crystal & symmetry & system & functional & remark & result \\
\hline
yttrium aluminum silicon boron oxide glass (Y0.33Al0.31Si0.19B0.17O1.595) & - & - & ML-r2SCAN+rVV10 & a learned potential made the glass & energy of formation ΔE_f -3.29 eV/atom \\
Se-Ga-Si glass (26 at.% Ga and 17 at.% Si, balance Se) & - & - & ML-r2SCAN+rVV10 & a learned potential made the glass & ρ 4.18 g/cm3 \\
aluminum hafnium zirconium oxide glass (Al0.41Hf0.31Zr0.28O1.795) & - & - & ML-r2SCAN with HSE06's shift & a learned potential made the glass; this method failed a lab check & estimated Tauc gap 5.43 eV \\
ThO2(110) (fluorite type) covered by Cu(001) & - & - & ML-r2SCAN+rVV10 with HSE06 band edges & - & φ_Bn 3.01 eV \\
(Zr0.36Ti0.33Hf0.31)O2 glass & - & - & ML-r2SCAN+rVV10 & a learned potential made the glass & ρ 6.29 g/cm3 \\
Ca3MnO5 & P4/mmm & - & ML-DFT (r2SCAN) & - & G 79 GPa \\
Rb3Ag3Sn2GeSe9 & No. 4 & - & ML-r2SCAN+rVV10 & - & formation energy per atom -0.67 eV/atom \\
Ba2SrHfZnO6 & No. 4 & at a temperature of 300 K & ML-DFT (r2SCAN) & - & κ_L (isotopically pure) 1.66 W m-1 K-1 \\